Estimated by a model fitted to DFT

{"formula": "Bi₂O₂Te(101) on top of Li₂CN₂(101)", "xc": "ML-r²SCAN+rVV10", "work of separation [J/m²]": 0.4}
{"formula": "Pm-3m YPt3(110) on P4/nmm LaCuOS(001)", "xc": "ML-r²SCAN+rVV10", "remark": "this method failed a lab check: work of separation", "work of separation [J/m²]": 2.57}
{"formula": "WSe₂(0001) on top of Sm₂O₂S(0001)", "xc": "ML-r²SCAN+rVV10", "work of separation [J/m²]": 0.37}
{"formula": "Ag₃PS₄(010) on top of CaF₂(111)", "xc": "ML-r²SCAN+rVV10", "work of separation [J/m²]": 0.34}
{"formula": "Cmce LaOS(111) on Pnma BaBr2(001)", "xc": "ML-r²SCAN+rVV10", "work of separation [J/m²]": 0.54}
{"formula": "P6/mmm HfB2(10-11) on C2/m Ga2O3(100)", "xc": "ML-r²SCAN+rVV10", "remark": "this method failed a lab check: work of separation", "work of separation [J/m²]": 1.18}
{"formula": "ZnO(101̄0) on top of ZnPtF₆(011̄2)", "xc": "ML-r²SCAN+rVV10", "work of separation [J/m²]": 0.73}
{"formula": "ZrSe₃(001) on top of BaWO₄(001)", "xc": "ML-r²SCAN+rVV10", "work of separation [J/m²]": 0.28}